Surrogate-model predictions

At the ML-estimated r2SCAN+rVV10 level, a film of LuS(100) on ferroelectric orthorhombic HfO2(100) (remark: this method failed a lab check: work of separation) shows a work of separation of 1.33 J/m².
At the ML-estimated r2SCAN+rVV10 level, Fm-3m Co(110) on Cmc21 Si2N2O(110) (remark: this method failed a lab check: work of separation) shows a work of separation of 1.99 J/m².
At the ML-estimated r2SCAN+rVV10 level, a film of MgPdF6(0001) on CaCO3(0001) shows a work of separation of 1.08 J/m².
According to ML-estimated r2SCAN+rVV10, a film of VIr3(100) on Pt3Si(10-1) has a work of separation of 4.75 J/m².
According to ML-estimated r2SCAN+rVV10, F-43m ZrCoBi(100) on P4/nmm BiOCl(001) has a work of separation of 0.73 J/m².
According to ML-estimated r2SCAN+rVV10, a film of MgV2O6(10-1) on Sc2O2S(0001) has a work of separation of 1.15 J/m².
At the ML-estimated r2SCAN+rVV10 level, Fm-3m TiN(100) on F-43m CdSe(110) (remark: this method failed a lab check: work of separation) shows a work of separation of 0.62 J/m².
At the ML-estimated r2SCAN+rVV10 level, a film of t-ZrO2(101) on KSmS2(0001) shows a work of separation of 0.27 J/m².
According to ML-estimated r2SCAN+rVV10, a film of In(101) on BaAgSb(0001) (remark: this method failed a lab check: work of separation) has a work of separation of 0.82 J/m².
According to ML-estimated r2SCAN+rVV10, Pm-3m CoAl(110) on F-43m SiGe(110) (remark: this method failed a lab check: work of separation) has a work of separation of 3.04 J/m².
At the ML-estimated r2SCAN+rVV10 level, a film of Na2PtO2(011) on ScNbO4(010) shows a work of separation of 0.96 J/m².
At the ML-estimated r2SCAN+rVV10 level, a film of Nb(110) on KLaO2(0001) (remark: this method failed a lab check: work of separation) shows a work of separation of 0.36 J/m².
According to ML-estimated r2SCAN+rVV10, the BaO-ended cubic perovskite-structured BaTiO3(001)–Zr(0001) interface (remark: this method failed a lab check: a work of adhesion's change between two substrates) has a work of separation of 1.45 J/m².
According to ML-estimated r2SCAN+rVV10, a film of NiSb(0001) on Ba2ZnN2(110) (remark: this method failed a lab check: work of separation) has a work of separation of 1.92 J/m².
At the ML-estimated r2SCAN+rVV10 level, a film of NbAu2(10-10) on Zr5Al3C(10-11) shows a work of separation of 4.44 J/m².
At the ML-estimated r2SCAN+rVV10 level, a film of NbAu2(10-10) on TiB2(0001) shows a work of separation of 6.12 J/m².
At the ML-estimated r2SCAN+rVV10 level, Pm-3m YAg(110) on I4/mmm TiGa3(001) shows a work of separation of 2.51 J/m².
At the ML-estimated r2SCAN+rVV10 level, a film of Au(100) on Re(10-10) shows a work of separation of 3.39 J/m².
According to ML-estimated r2SCAN+rVV10, P-6m2 LiPd(10-10) on R3m KNO3(11-20) (remark: this method failed a lab check: work of separation) has a work of separation of 0.66 J/m².
According to ML-estimated r2SCAN+rVV10, the Si3N4(0001) (β-silicon nitride type)–Mo(110) interface (remark: this method failed its lab check) has a work of separation of 3.2 J/m².
According to ML-estimated r2SCAN+rVV10, a film of HfB2(0001) on BiTi8O7(010) has a work of separation of 3.49 J/m².
According to ML-estimated r2SCAN+rVV10, a film of MnPt(110) on HgF2(110) (remark: this method failed a lab check: work of separation) has a work of separation of 2.51 J/m².
At the ML-estimated r2SCAN+rVV10 level, a film of Cu3NbSe4(110) on AlGaAs2(112) [zincblende (110)] shows a work of separation of 0.86 J/m².
At the ML-estimated r2SCAN+rVV10 level, a film of NbTe4(110) on BAsO4(100) (remark: this method failed a lab check: work of separation) shows a work of separation of 0.25 J/m².
According to ML-estimated r2SCAN+rVV10, a film of tetragonal MoO2(001) on CaTi2O4(001) has a work of separation of 1.73 J/m².
According to ML-estimated r2SCAN+rVV10, a film of Al(110) on LaTe(100) has a work of separation of 1.06 J/m².
According to ML-estimated r2SCAN+rVV10, a film of LiTl(111) on Ti2InN(0001) has a work of separation of 2.68 J/m².
At the ML-estimated r2SCAN+rVV10 level, a film of BiPO4(10-10) on CaCrO4(100) shows a work of separation of 0.92 J/m².
According to ML-estimated r2SCAN+rVV10, a film of LaPt2(110) on V3B2(100) has a work of separation of 3.73 J/m².
According to ML-estimated r2SCAN+rVV10, the zircon-structured ZrSiO4(100)–In(101) interface (remark: this method failed a lab check: a work of adhesion's change between two substrates) has a work of separation of 0.59 J/m².
According to ML-estimated r2SCAN+rVV10, the N-ended TaN(10−12) (tungsten carbide type)–Pb(001) interface (remark: this method has passed no lab check, and failed one on pairs that react) has a work of separation of 0.89 J/m².
According to ML-estimated r2SCAN+rVV10, a film of NbIr(100) on Ti2GaN(0001) has a work of separation of 5.69 J/m².